Surrogate-model predictions

{"compound": "alpha-Al2O3", "system": "Ba_Al-Zn_Al complex", "method": "ML-predicted HSE06", "remark": "shallow levels aren't counted", "transition level above valence band (+2/+1) [eV]": 0.5}
{"compound": "4H-SiC", "space_group": "P63mc", "system": "F on Si's site next to interstitial vanadium (V, which isn't a vacancy)", "method": "ML-predicted HSE", "E_bind (F_{Si}^{0} + vanadium_{i}^{+} ⇌ (F_{Si}-vanadium_{i})^{+}, positive = bound) [eV]": 3.27}